Estimated by a model fitted to DFT

| Compound | Symmetry | System | Method | Result |
|---|---|---|---|---|
| diamond-cubic Ge | - | Au on Ge's site next to interstitial H | estimated HSE06 | pair binding energy (Au_Ge(-2) + H_i(+1) → Au_Ge–H_i(-1)) 1.29 eV |
| Al2O3 | R-3c | -1 state of Al-site Fe with an adjacent Al vacancy, corundum | ML-r2SCAN | energy barrier for diffusion (excluding formation) 2.82 eV |